Formula  Symmetry  Theory  Result
trigonal Ba₂₁Sr₁₁Ca₂O₃₄  #156  ML-r2SCAN meta-GGA  αV/3 at 300 K 13.5 ppm/K
monoclinic Ga₇BSb₈  #8  ML-r2SCAN meta-GGA  αV/3 at 300 K 6.9 ppm/K
trigonal YMnNiC₂  #143  ML-r2SCAN meta-GGA  αV/3 at 300 K 8.2 ppm/K
Th3Ti3Ga2Te5Se3  Pmm2  ML-r2SCAN, quasi-harmonic to first order  r²SCAN orientation-averaged coefficient of linear thermal expansion at 300 K 11.2 ppm/K